Surrogate-model predictions

Pm-3n V3Si(100) on Fm-3m Pt(110) | ML-r2SCAN+rVV10 | work of separation 5.9 J/m²
tetragonal Nb3Si(100)/orthorhombic ScGe(001) interface | ML-r2SCAN+rVV10 | work of separation 2.8 J/m²
face-centered cubic Au(110)/fcc Cu(110) interface | ML-r2SCAN+rVV10 | work of separation 2.8 J/m²
trigonal InSiTe3(0001)/rhombohedral KErS2(0001) interface | ML-r2SCAN+rVV10 | work of separation 0.3 J/m²
P63/mmc PdTe(10-10) on P63/mmc Nb2GaC(0001) | ML-r2SCAN+rVV10 | work of separation 3.3 J/m²
cubic Ir(111)/trigonal Nd2O2Se(01-11) interface | ML-r2SCAN+rVV10 (remark: this method failed a lab check: work of separation) | work of separation 1.5 J/m²
Fd-3m YNi2(111) on R-3m Sb2Te3(0001) | ML-r2SCAN+rVV10 (remark: this method failed a lab check: work of separation) | work of separation 2 J/m²
γ-Ni(100)/hexagonal TaB2(10-11) interface | ML-r2SCAN+rVV10 | work of separation 4.1 J/m²